Surrogate-model predictions

When Zr incorporated on the Hf sublattice next to Na incorporated on the Hf sublattice in o-HfO2 (Pca21, No. 29) is calculated with estimated hybrid DFT (HSE06) (remark: shallow levels aren't counted), the (+/0) CTL above the VBM is 0.68 eV. We ran ML-predicted hybrid DFT (HSE06) on Mo incorporated on the Ga sublattice next to C incorporated on the Ga sublattice in wurtzite GaN (remark: shallow levels aren't counted) and found that its (3+/2+) CTL above the VBM is 1.22 eV. When N at an interstitial site next to Se incorporated on the O sublattice in alpha-Al2O3 is calculated with ML-estimated hybrid DFT (HSE06), the E_b (positive means attraction) for Se_O^× + N_i′ → (Se_O-N_i)′ is 0.03 eV. We ran ML-predicted hybrid DFT (HSE06) on vanadium at an interstitial site next to Co incorporated on the Si sublattice in 3C-SiC and found that its E_b (positive means attraction) for Co_Si^× + vanadium_i^•• → (Co_Si-vanadium_i)^•• is 1.65 eV.